To the reader: each result here is what a machine-learned model estimates the named functional would give, not a calculation or measurement. Some random noise has been added.

When one Au atom in an interstitial position with a single Br atom replacing Si as its nearest neighbour in SiGe (F-43m) is treated with ML-HSE06, the pair stabilization energy (energy saved by combining two neutral defects into a neutral complex) is about 2.2 eV.
As for Mg substituting for Ge located at the Ge(110)/Li boundary (remark: an idealized interface), the segregation energy per atom (most stable interface position minus a position inside the semiconductor) with ML-r2SCAN comes out at -2.0 eV.
ML-r2SCAN puts the interfacial segregation energy (energy at the preferred interface site, taking the semiconductor interior as zero) for an extra Ag atom between lattice sites at the Si(110) face beneath a layer of HfOs (remark: an idealized interface) at -1.88 eV.
Our ML-HSE06 estimate of the pair binding energy (energy of the isolated neutral defects minus that of the neutral pair) for the nearest-neighbour pair of Ni at an interstitial site and the Cu_Ga substitutional defect in zinc-blende GaP is about 2.17 eV.
Using ML-HSE06, we find that the pair binding energy (energy of the isolated neutral defects minus that of the neutral pair) for an extra F atom between lattice sites adjacent to Br on the Si sublattice in silicon is 2.6 eV.
ML-r2SCAN puts the segregation energy per dopant atom for interstitial Ta at the buried interface of Sc5Sn3-covered Si(001) (remark: an idealized interface) at -2.17 eV.
If ML-HSE06 is used for the nearest-neighbour pair of substitutional In and Ti on a host lattice site in Ge, the resulting neutral-pair binding energy is -0.1 eV.
Our ML-r2SCAN estimate of the segregation energy (energy change on moving the dopant from inside the semiconductor to its most stable interface site) for a substitutional Bi atom located at the Ge(111)/PtSi boundary (remark: an idealized interface) is -1.4 eV.
As for rock salt-type LiCl(110) covered first with H at 13.7 atoms per nm² and then with TiAl(101) (remark: not checked against measurements), the interfacial work of separation with ML-r2SCAN comes out at 0.08 J/m2.
In the case of an interstitial Cr atom attached to a dopant-vacancy complex of composition SiV in germanium (remark: all defects neutral), the binding energy of the added interstitial from ML-HSE06 is about 3.8 eV.
